ML estimates for possibly hypothetical materials (not calculations)

Calculations on CsF5NaNbO (Pna21, no. 33) with ML-r2SCAN yield an electronic part of the relative permittivity (εel) of 2.22.
Calculations on F20Hg3Nd3Pr3 (Pbam, no. 55) with ML-HSE06 yield an electronic part of the relative permittivity (εel) of 2.89.
Calculations on CeS8Th3 (I4/mmm, no. 139) with ML-HSE06 yield an electronic part of the relative permittivity (εel) of 7.97.
With ML-HSE06, we obtain for Ba2CoNbO6 (Fm-3m, no. 225) an electronic part of the relative permittivity (εel) of 5.45.
Calculations on ordered LiSn0.5Ge0.5S2 (Cm, no. 8) with ML-HSE06 yield an electronic part of the relative permittivity (εel) of 5.97.
Calculations on AlNNiO (Cmc21, no. 36) with ML-HSE06 yield an electronic part of the relative permittivity (εel) of 4.76.
With ML-r2SCAN, we obtain for B7Bi15I7La7O40 (C2/m, no. 12) an electronic part of the relative permittivity (εel) of 5.27.
Calculations on Fe2GaMnO6 (P21/c, no. 14) with ML-r²SCAN+U and HSE06 yield an electronic part of the relative permittivity (εel) of 5.45.
With ML-r²SCAN and r²SCAN+rVV10, we obtain for CdC4N2H4Cl2 (C2/m, no. 12) an electronic part of the relative permittivity (εel) of 3.17.
With ML-HSE06, we obtain for AgGaS3Zn (P-1, no. 2) an electronic part of the relative permittivity (εel) of 5.47.
Calculations on BaCuO10Si4 (P4/ncc, no. 130) with ML-HSE06 yield an electronic part of the relative permittivity (εel) of 2.57.
Calculations on YTa2NbO6 (Cmcm) with ML-r2SCAN yield an ε∞ (r2SCAN) of 7.95.
With ML-r2SCAN, we obtain for Fr9H28K3Os3W (Fmm2, no. 42) an electronic part of the relative permittivity (εel) of 3.35.
Calculations on ordered Mg0.25Zn0.25Cd0.5Te (I-4, no. 82) with ML-r2SCAN yield an ε∞ (r2SCAN) of 6.78.
With ML-r²SCAN and r²SCAN+rVV10, we obtain for As3Ca3Cs2InSb (P21, no. 4) an electronic part of the relative permittivity (εel) of 7.30.
With ML-HSE06, we obtain for ScBO3 (R-3c) an electronic part of the relative permittivity (εel) of 3.37.
Calculations on CdLaSbSe (P3m1, no. 156) with ML-r2SCAN yield an ε∞ (r2SCAN) of 10.4.
With ML-r²SCAN0, we obtain for Ba2O4Ru (I4/mmm, no. 139) an electronic part of the relative permittivity (εel) of 5.39.
With ML-HSE06, we obtain for Cr3Na4NpS8 (R-3m, no. 166) an electronic part of the relative permittivity (εel) of 5.97.
Calculations on BiInO6Te (P321, no. 150) with ML-r²SCAN and HSE06 yield an electronic part of the relative permittivity (εel) of 4.48.
Calculations on KLu4V8Ag2O30 (P1) with ML-r²SCAN+U and HSE06 yield an electronic part of the relative permittivity (εel) of 4.43.
With ML-r2SCAN, we obtain for Bi8O21Sb2W (P212121, no. 19) an ε∞ (r2SCAN) of 5.46.
With ML-HSE06, on the structure from r²SCAN+U, we obtain for TiIrO3 (P-1) an electronic part of the relative permittivity (εel) of 8.9.
With ML-PBEsol+U, we obtain for CuLa2O4 (I4/mmm, no. 139) an electronic part of the relative permittivity (εel) of 6.60.
Calculations on F10Ga2PtV (Cmcm, no. 63) with ML-r2SCAN yield an electronic part of the relative permittivity (εel) of 2.80.
Calculations on F6O4SnZr3 (Fm-3m, no. 225) with ML-HSE06 yield an electronic part of the relative permittivity (εel) of 4.01.
Calculations on B2KLaLi2S6 (P1, no. 1) with ML-HSE06 yield an electronic part of the relative permittivity (εel) of 3.92.
Calculations on Al7ClMn3O13 (R3c, no. 161) with ML-HSE06 yield an electronic part of the relative permittivity (εel) of 3.08.
Calculations on MnO5Se (P21, no. 4) with ML-HSE06 yield an electronic part of the relative permittivity (εel) of 4.87.
Calculations on AsGd2Mn2O2P (P1, no. 1) with ML-r²SCAN and HSE06 yield an electronic part of the relative permittivity (εel) of 8.4.
With ML-r²SCAN and r²SCAN+rVV10, we obtain for CH3Cl3S (P21/c, no. 14) an electronic part of the relative permittivity (εel) of 2.89.
Calculations on F6RhZr (Fm-3m, no. 225) with ML-r²SCAN+U and HSE06 yield an electronic part of the relative permittivity (εel) of 2.31.